Estimates, from a fitted model

# ML-estimated band gap [eV]; ML-estimated thermal conductivity λ [W/(m K)]
Cs$_2$Sn$_{0.9}$In$_{0.1}$Cl$_{5.89}$ = 4.34, 0.76
Ga$_{0.5}$Sb$_{1.5}$Se$_{0.15}$ = 0.61, 1.6
CuAuCl$_4$ = 1.61, 1.3
KCeGeSe3.97S0.03 = 2.03, 0.9
InO$_6$SbCd$_{0.01}$Sr$_{1.99}$ [#14] = 3.96, 3.2
CsAg$_7$Se$_4$ = 0.60, 0.21
In0.9Ga0.1Tl1.75Sb5.75Se11 = 1.06, 0.50
Cs$_4$MnGeBr$_4$Cl$_6$ = 3.24, 0.48
Sr$_3$Yb$_2$TeO$_5$ = 2.99, 2.6
MnCr$_{24}$O$_{41}$ = 2.31, 11
K$_3$As$_{0.2}$Sb$_{0.8}$S$_3$ = 2.69, 0.9
RbTaSe$_2$O$_7$ = 4.50, 1.5
PdS$_{1.7}$Ca$_{0.3}$ [#61] = 1.02, 3.8
Bi2Se0.06Te2.94 [R-3m] = 0.18, 1.3
In$_{0.96}$Al$_{0.04}$Cl$_3$ [#148] = 4.76, 1.3
Na$_2$S$_{0.9}$Se$_{0.1}$ = 2.39, 4.7
ordered Si$_{0.5}$Ge$_{0.5}$O$_2$ = 6.80, 8
Sn$_{0.35}$Te$_{0.49}$Pb$_{0.51}$Se$_{0.65}$ = 0.28, 0.51
Cs$_{12}$Ba$_3$Zn$_6$In$_2$As$_{12}$ = 1.02, 0.53
NdMoIO4 = 2.30, 2.2
Rb$_2$Zr$_3$(SbO$_5$)$_2$ = 3.70, 1.5
Mg$_2$PdO$_4$ = 2.08, 8
CrZn$_2$(ON)$_2$ = 2.12, 4.9
Eu$_3$AlS$_6$ = 1.66, 1.5